Neural-network predictions for known or invented materials:

## cubic ScB₃N₄ (P4̄3m)
ML-r2SCAN meta-GGA results
elastic modulus (E): 346 GPa

## orthorhombic CaTi₂O₅ (Cmcm)
ML-r2SCAN meta-GGA results
D_calc: 3.62 g/cm^3

## rhombohedral Sr₆Tb₆Ga₃CoIr₁₁Pt (R3̄m)
ML-r2SCAN meta-GGA results
Fermi velocity vF (rms): 2.99 ×10⁵ m/s

## rhombohedral Mg₇Zn₆ (R3̄m)
ML-r2SCAN meta-GGA results
Fermi velocity vF (rms): 9.2 ×10⁵ m/s